{"compound": "Li3VTcO2F10", "space_group": "P-1", "method": "ML-r2SCAN+rVV10", "shear modulus μ [GPa]": 18}
{"compound": "Ag2CdGeTeSe3", "space_group": "Cm", "system": "Cu on Ge's site", "method": "ML-HSE06", "remark": "further charges may be stable", "(0/+) charge transition level above the VBM [eV]": 0.0}
{"compound": "TaPdSe5 homobilayer", "method": "ML-r2SCAN+rVV10", "remark": "this method failed a lab check", "reversible work of separation per unit interface area [J m⁻²]": 0.36}
{"compound": "amorphous Si93Mg7 oxynitride with 20% N", "method": "ML-r2SCAN+rVV10", "remark": "a learned potential made the glass", "modulus of elasticity in tension [GPa]": 100}
{"compound": "Si0.375Ge0.625/Si0.75Ge0.25 heterojunction, (001) orientation, at the in-plane lattice constant of Ge", "method": "ML-HSE06 with spin–orbit coupling", "remark": "this method failed a lab check", "ΔE_c (Si0.75Ge0.25 relative to Si0.375Ge0.625) [eV]": -0.4}
{"compound": "CrB-type tantalum monoboride(010) surface", "method": "ML-r2SCAN", "work function Φ [eV]": 4.5}
{"compound": "ScHfZnGa(001) surface", "space_group": "P4mm", "method": "ML-r2SCAN+rVV10", "surface formation energy [J m⁻²]": 1.9}
{"compound": "interface between CuAu(101) and Ti2N(101)", "method": "ML-r2SCAN+rVV10", "remark": "this method failed a lab check", "interfacial cleavage energy [J m⁻²]": 2.9}
{"compound": "In0.3125Ga0.6875As/GaP0.5Sb0.5 heterojunction, (001) orientation, at the in-plane lattice constant of AlAs0.5Sb0.5", "method": "ML-HSE06 with spin–orbit coupling", "remark": "this method failed a lab check", "ΔE_c (GaP0.5Sb0.5 relative to In0.3125Ga0.6875As) [eV]": 0.7}
{"compound": "amorphous Cr43Bi29Y28 oxide", "method": "ML-r2SCAN+rVV10", "remark": "a learned potential made the glass", "energy of formation ΔE_f [eV per atom]": -2.5}
{"compound": "Sn", "space_group": "I41/amd", "system": "dilute Rh solute", "method": "ML-r2SCAN", "impurity solution energy relative to its pure element [eV]": -0.4}
{"compound": "Mg3Te2Se", "space_group": "Cc", "system": "Zn dopant on a Mg site (Zn_Mg), in the growth that favours it most", "method": "ML-r2SCAN+rVV10 with HSE06 band edges", "remark": "further charges may be stable", "formation energy with the Fermi level at midgap [eV]": 0.1}
{"compound": "Nb2Pd3S8", "space_group": "Pbam", "method": "ML-r2SCAN", "hole effective mass [mₑ]": 1.5}
{"compound": "LuScSb2", "space_group": "R-3", "method": "ML-r2SCAN", "incompressibility [GPa]": 67}
{"compound": "amorphous Al60Si25Y8La7 oxide", "method": "ML-r2SCAN", "remark": "a learned potential made the glass", "per-atom formation energy [eV per atom]": -3.2}
{"compound": "solid solution of beryllium in gold at a temperature of 750 K", "method": "ML-r2SCAN", "grain boundary segregation free energy [eV]": -0.5}
{"compound": "a-ZrO2–crystalline NiMoN2 interface", "method": "ML-r2SCAN", "remark": "a learned potential made the glass", "ideal work of separation with unrelaxed surfaces [J m⁻²]": 2.0}
{"compound": "Tb3ScS6", "space_group": "Ia-3", "method": "ML-r2SCAN", "average electron effective mass [mₑ]": 0.8}
{"compound": "interface between Os(0001) and SrO-terminated SrTiO3(001)", "method": "ML-r2SCAN+rVV10 with HSE06 band edges", "Φ_Bn [eV]": 1.7}
{"compound": "K2HgGeS4", "space_group": "Pmc21", "method": "ML-r2SCAN", "static dielectric constant ε_0": 10}
{"compound": "YAuS2", "space_group": "R-3m", "method": "ML-r2SCAN", "enthalpy of formation [eV per atom]": -1.5}
{"compound": "Sc3Si5/InGaAs2(110)", "method": "ML-r2SCAN", "specific interface energy γ_i [J m⁻²]": 0.2}
{"compound": "LiTiB", "space_group": "P-6m2", "method": "ML-r2SCAN", "shear modulus μ [GPa]": 51}
{"compound": "Ag2CdSnS4", "space_group": "Pc", "system": "Er dopant on a Cd site (Er_Cd)", "method": "ML-HSE06", "remark": "further charges may be stable; 4f levels left out", "(0/+) charge transition level above the VBM [eV]": 1.6}
{"compound": "rhombohedral Ga2O3(0001)/Ruddlesden-Popper Ba2ZrS4(110) heterostructure", "method": "ML-r2SCAN+rVV10 with HSE06 band edges", "ΔE_v (Ga2O3 relative to Ba2ZrS4) [eV]": -1.9}
{"compound": "NaW3Se3", "space_group": "P63/m", "method": "ML-HSEsol", "enthalpy of formation [eV per atom]": -0.6}
{"compound": "Sr3BiAs(100) surface", "space_group": "P21/c", "system": "from the bulk band edges", "method": "ML-r2SCAN+rVV10", "valence band maximum below the vacuum level [eV]": 3.2}
{"compound": "a-Al2O3–Ta3Sr interface", "method": "ML-r2SCAN", "remark": "a learned potential made the glass", "ideal work of separation with unrelaxed surfaces [J m⁻²]": 2.1}
{"compound": "zinc indate", "space_group": "Fd-3m", "system": "Zn self-interstitial (Zn_i)", "method": "ML-r2SCAN with HSE06 band edges", "remark": "further charges may be stable", "(0/+) charge transition level above the VBM [eV]": 2.9}
{"compound": "Zr6Ag4CN", "space_group": "P2", "method": "ML-r2SCAN", "shear modulus μ [GPa]": 50}
{"compound": "a-ZrO2–crystalline Zr3MoN4 interface", "method": "ML-r2SCAN", "remark": "a learned potential made the glass; this method failed a lab check", "gate electrode EWF [eV]": 3.5}
{"compound": "Ba2YAg5Se6", "space_group": "P21/c", "method": "ML-HSE06", "predicted VBM–CBM gap [eV]": 1.9}